bilayer of GeP2
functional: ML-r²SCAN+rVV10
remark: this method failed a lab check
energy per unit area required to separate the layers: 0.301 J/m^2

bilayer of La2PI2
functional: ML-r²SCAN+rVV10
remark: this method failed a lab check
energy per unit area required to separate the layers: 0.207 J/m^2

bilayer of TaOsSe4
functional: ML-r²SCAN+rVV10
remark: this method failed a lab check
energy per unit area required to separate the layers: 0.356 J/m^2

bilayer of PtCu2Se4
functional: ML-r²SCAN+rVV10
remark: this method failed a lab check
energy per unit area required to separate the layers: 0.436 J/m^2

bilayer of VSiSe3
functional: ML-r²SCAN+rVV10
remark: this method failed a lab check
energy per unit area required to separate the layers: 0.281 J/m^2

bilayer of FeCl3
functional: ML-r²SCAN+rVV10
remark: this method failed a lab check
energy per unit area required to separate the layers: 0.192 J/m^2

bilayer of Nb2NiS6
functional: ML-r²SCAN+rVV10
remark: this method failed a lab check
energy per unit area required to separate the layers: 0.340 J/m^2

bilayer of CrAs2S7
functional: ML-r²SCAN+rVV10
remark: this method failed a lab check
energy per unit area required to separate the layers: 0.240 J/m^2

bilayer of ThNI
functional: ML-r²SCAN+rVV10
remark: this method failed a lab check
energy per unit area required to separate the layers: 0.277 J/m^2

bilayer of NaAsH2O2
functional: ML-r²SCAN+rVV10
remark: this method failed a lab check
energy per unit area required to separate the layers: 0.230 J/m^2

bilayer V2Te2O7F2
functional: ML-r²SCAN+rVV10
remark: this method failed a lab check
energy per unit area required to separate the layers: 0.795 J/m^2

bilayer of NiPb2O2Br2
functional: ML-r²SCAN+rVV10
remark: this method failed a lab check
energy per unit area required to separate the layers: 0.301 J/m^2

bilayer of Au2Se3O10
functional: ML-r²SCAN+rVV10
remark: this method failed a lab check
energy per unit area required to separate the layers: 0.396 J/m^2

bilayer of PbO
functional: ML-r²SCAN+rVV10
remark: this method failed a lab check
energy per unit area required to separate the layers: 0.352 J/m^2

bilayer FeBr2
functional: ML-r²SCAN+rVV10
remark: this method failed a lab check
energy per unit area required to separate the layers: 0.214 J/m^2

bilayer of AcS3
functional: ML-r²SCAN+rVV10
remark: this method failed a lab check
energy per unit area required to separate the layers: 0.304 J/m^2